Predictions of a model fitted to DFT:

We ran ML-DFT-r2SCAN on BiAl2P in No. 122 and found that its Debye temperature from the first moment of the phonon density of states is 452 K.
We ran ML-r²SCAN+U on Sr3MoSe7 in P21 and found that its Debye temperature from the first moment of the phonon density of states is 245 K.
We ran ML-DFT-r2SCAN on Ba3BeMg4F16 in Cm and found that its Debye temperature from the first moment of the phonon density of states is 556 K.
When La4N2S3 in No. 62 is calculated with ML-r²SCAN+rVV10, the Debye temperature from the first moment of the phonon density of states is 406 K.
We ran ML-DFT-r2SCAN on CoAuO2 in No. 166 and found that its Debye temperature from the first moment of the phonon density of states is 749 K.
When sodium hexafluorotantalate in No. 163 is calculated with ML-DFT-r2SCAN, the Debye temperature from the first moment of the phonon density of states is 528 K.
When CrCsTeO6 in No. 149 is calculated with ML-DFT-r2SCAN, the Debye temperature from the first moment of the phonon density of states is 722 K.
We ran ML-DFT-r2SCAN on ScY2Li3C6N12 in No. 2 and found that its Debye temperature from the first moment of the phonon density of states is 1095 K.
We ran ML-r²SCAN+rVV10 on Na2KPaSe4 in P1 and found that its Debye temperature from the first moment of the phonon density of states is 237 K.
We ran ML-DFT-r2SCAN on RbSc(CO3)(OH)2 in No. 2 and found that its Debye temperature from the first moment of the phonon density of states is 1350 K.
We ran ML-DFT-r2SCAN on MnFe2Co3Si3Ni3 in Pm-3m and found that its Debye temperature from the first moment of the phonon density of states is 456 K.
We ran ML-DFT-r2SCAN on HgY6Si2S14 in No. 1 and found that its Debye temperature from the first moment of the phonon density of states is 428 K.
We ran ML-DFT-r2SCAN on Ta6C5 in No. 12 and found that its Debye temperature from the first moment of the phonon density of states is 700 K.
We ran ML-DFT-r2SCAN on Mo9Cr3La2S16 in No. 99 and found that its Debye temperature from the first moment of the phonon density of states is 454 K.
When MnMg3Se4 in No. 13 is calculated with ML-r²SCAN+rVV10, the Debye temperature from the first moment of the phonon density of states is 304 K.
We ran ML-DFT-r2SCAN on cubic zirconium oxysulfide and found that its Debye temperature from the first moment of the phonon density of states is 579 K.
When K2Mg3C3O9F2 in No. 194 is calculated with ML-r²SCAN+rVV10, the Debye temperature from the first moment of the phonon density of states is 972 K.
When antiperovskite ZnCo3C is calculated with ML-DFT-r2SCAN, the Debye temperature from the first moment of the phonon density of states is 535 K.
When ZrNi6Si4 in P-6m2 is calculated with ML-DFT-r2SCAN, the Debye temperature from the first moment of the phonon density of states is 472 K.
We ran ML-DFT-r2SCAN on AgCoGe in No. 186 and found that its Debye temperature from the first moment of the phonon density of states is 290 K.
When Li3Ca5La4AgTe13 in I41/a is calculated with ML-r²SCAN+rVV10, the Debye temperature from the first moment of the phonon density of states is 233 K.
We ran ML-DFT-r2SCAN on AlSeH in P21/m and found that its Debye temperature from the first moment of the phonon density of states is 1003 K.
When BaAsS4 in No. 2 is calculated with ML-r²SCAN+rVV10, the Debye temperature from the first moment of the phonon density of states is 380 K.
When CrLi2Br4 in No. 15 is calculated with ML-r²SCAN+U, the Debye temperature from the first moment of the phonon density of states is 284 K.
When Zn3Nb in No. 225 is calculated with ML-DFT-r2SCAN, the Debye temperature from the first moment of the phonon density of states is 305 K.
When Ba5Nb2O9Cl2 in P63/mmc is calculated with ML-DFT-r2SCAN, the Debye temperature from the first moment of the phonon density of states is 503 K.
When ZnGa2Se4 in I-4 is calculated with ML-DFT-r2SCAN, the Debye temperature from the first moment of the phonon density of states is 306 K.
When VSr2N3 in No. 64 is calculated with ML-DFT-r2SCAN, the Debye temperature from the first moment of the phonon density of states is 650 K.
We ran ML-r²SCAN+rVV10 on Cs6I5 in C2/m and found that its Debye temperature from the first moment of the phonon density of states is 125 K.
When Mn3NaO8 in No. 12 is calculated with ML-r²SCAN+U, the Debye temperature from the first moment of the phonon density of states is 755 K.
When La2UO6 in No. 15 is calculated with ML-r²SCAN+rVV10, the Debye temperature from the first moment of the phonon density of states is 578 K.
When CsPdSe in C2/m is calculated with ML-DFT-r2SCAN, the Debye temperature from the first moment of the phonon density of states is 195 K.